Machine-learning estimates, not calculations

Within ML-estimated HSE06, the oxygen–aluminum complex (O_i–Al_Hf) in HfO2 (Pca21) is found to have a binding energy (positive if they attract) (Fermi level at the conduction band's bottom) of 0.2 eV.